Machine-learning estimates, not calculations

rock-salt MgO(100) deposited on orthorhombic OsP$_{2}$(101) was studied in ML-predicted r2SCAN+rVV10, where its work of separation W$_{sep}$ equals 0.78 J/m².

Within ML-predicted r2SCAN+rVV10, cubic HfRu(111) deposited on trigonal CaMg$_{2}$Sb$_{2}$(0001) (remark: this method failed a lab check: work of separation) is found to have a work of separation W$_{sep}$ of 3.01 J/m².

Im-3m W(100) on P63mc AlN(10-10) was studied in ML-predicted r2SCAN+rVV10 (remark: this method failed a lab check: work of separation), where its work of separation W$_{sep}$ equals 3.2 J/m².

Within ML-predicted r2SCAN+rVV10, P63/mcm Zr5Al3C(10-10) on Pbcn FeAl3Si2(001) is found to have a work of separation W$_{sep}$ of 2.94 J/m².

Within ML-predicted r2SCAN+rVV10, hexagonal K$_{3}$Bi(10-10) deposited on cubic BaF$_{2}$(110) is found to have a work of separation W$_{sep}$ of 0.29 J/m².

Within ML-predicted r2SCAN+rVV10, P63/mmc Mg(10-11) on Fm-3m YH2(111) is found to have a work of separation W$_{sep}$ of 1.18 J/m².

Fm-3m Au(111) on P-421m BaSe3(001) was studied in ML-predicted r2SCAN+rVV10 (remark: this method failed a lab check: work of separation), where its work of separation W$_{sep}$ equals 0.78 J/m².

tetragonal Ni$_{2}$B(101) deposited on tetragonal CuAl$_{2}$(211) was studied in ML-predicted r2SCAN+rVV10, where its work of separation W$_{sep}$ equals 3.87 J/m².